## Ca2YZr2Ga8Co (space group Pmmm)
ML-r2SCAN results
hyperbolic bandwidth: 0.00 eV

## Hf2C (space group Pnnm)
ML-r2SCAN results
speed of longitudinal sound waves: 4.8 km s⁻¹